Estimates for ideal, clean interfaces

{"formula": "film of Cu3Sn(021) (Pmmn) on HfB2(10-11) (P6/mmm)", "xc": "ML-estimated r2SCAN+rVV10", "ideal work of separation (W_sep) [J m-2]": 2.8}
{"formula": "film of Cs2TeBr6(111) (Fm-3m) on La3TaO7(110) (Cmcm)", "xc": "ML-estimated r2SCAN+rVV10", "ideal work of separation (W_sep) [J m-2]": 0.4}